Machine-learning estimates, not calculations

We ran estimated r2SCAN+rVV10 on a HoRh(110)/SnSe(100) (Pnma) junction (remark: this method failed a lab check: work of separation) and found that its work of separation is 1.6 J/m².